Estimated by a model fitted to DFT

{"formula": "4H-silicon carbide", "case": "Pd–C defect pair (Pd_C–C_i)", "xc": "ML-DFT-HSE06", "pairing energy ((Pd_C–C_i)^{-2} from Pd_C^{-1} + C_i^{-1}, positive means attraction) [eV]": 1.92}
{"formula": "2H-molybdenum disulfide", "case": "Zn–C defect pair (Zn_Mo–C_i)", "xc": "surrogate DFT-HSE06", "remark": "shallow levels aren't counted", "E_CBM - E(0/+1) [eV]": 1.3}
{"formula": "HfO2", "sg": "Pca21", "case": "C on O's site next to Cu on Hf's site", "xc": "ML-estimated DFT-HSE06", "pairing energy ((C_O–Cu_Hf)^{0} from C_O^{+3} + Cu_Hf^{-3}, positive means attraction) [eV]": 3.83}
{"formula": "β-gallium oxide", "case": "Cu–Ni defect pair (Cu_Ga–Ni_i)", "xc": "ML-estimated DFT-HSE06", "remark": "shallow levels aren't counted", "E_CBM - E(0/+1) [eV]": 2.26}
{"formula": "monoclinic zirconia", "case": "Ca–Si defect pair (Ca_Zr–Si_O)", "xc": "ML-predicted DFT-HSE06", "pairing energy ((Ca_Zr–Si_O)^{-1} from Ca_Zr^{-2} + Si_O^{+1}, positive means attraction) [eV]": 1.06}
{"formula": "cubic indium oxide", "case": "defect pair of a vacant O site and vanadium at an interstitial site", "xc": "ML-predicted DFT-HSE06", "pairing energy (neutral defects, positive means attraction) [eV]": 0.7}
{"formula": "h-boron nitride", "sg": "#194", "case": "Sr–Sr defect pair (Sr_B–Sr_B)", "xc": "ML-DFT-HSE06", "remark": "shallow levels aren't counted", "E_CBM - E(-1/0) [eV]": 2.84}
{"formula": "β-silicon nitride", "sg": "#176", "case": "Be–Sr defect pair (Be_Si–Sr_Si)", "xc": "ML-predicted DFT-HSE06", "pairing energy ((Be_Si–Sr_Si)^{+1} from Be_Si^{0} + Sr_Si^{+1}, positive means attraction) [eV]": 2.41}